| formula | symmetry | case | functional | remark | result |
|---|---|---|---|---|---|
| Ti(0001) on MgAl₂O₄(001) | - | - | ML-r2SCAN+rVV10 | this method failed a lab check | work of separation W_sep 1.48 J m⁻² |
| V₂ZrIrN (130) | Cmcm | - | ML-DFT-r2SCAN | - | adsorption energy E_ads of H at the r2SCAN level -1.09 eV |
| Mg₂GeS₄ | P1̄ | - | ML-DFT-r2SCAN | - | CBM effective mass 0.66 m_e |
| Ba₃TeS₂ | P3̄m1 | temp. 300 K | ML-r2SCAN+rVV10 | - | phonon thermal conductivity of the isotopically pure crystal 3.4 W m-1 K-1 |
| Ca₃Ge₂Si₂ (001) | C2/m | - | ML-DFT-r2SCAN | - | WF 3.41 eV |
| Y₂Cu₃Zn₁₄ | R3̄m | - | ML-DFT-r2SCAN | - | E_form -0.26 eV atom⁻¹ |
| C13H9NO6 | P-1 | interstitial O | ML-r2SCAN+rVV10 with HSE06 band edges | further charges may be stable | donor level (+/0) above Ev 0.58 eV |
| TaGe9 | Cmcm | - | ML-DFT-r2SCAN | - | predicted band-gap energy 0.00 eV |